{"formula": "Rb2WBr4F2", "sg": "C2/m", "case": "(001) surface, from the bulk band edges", "xc": "ML-r2SCAN+U", "valence band maximum below the vacuum level [eV]": 5.88}
{"formula": "Ga2GeO5 (010) surface", "sg": "No. 62", "case": "from the bulk band edges", "xc": "ML-DFT (r2SCAN)", "valence band maximum below the vacuum level [eV]": 8.39}
{"formula": "Ba5P4 (001) surface", "sg": "No. 64", "case": "from the bulk band edges", "xc": "ML-hybrid DFT (HSE06)", "valence band maximum below the vacuum level [eV]": 2.04}
{"formula": "Cs4TeS (001) surface", "sg": "No. 123", "case": "from the bulk band edges", "xc": "ML-DFT (r2SCAN)", "valence band maximum below the vacuum level [eV]": 2.77}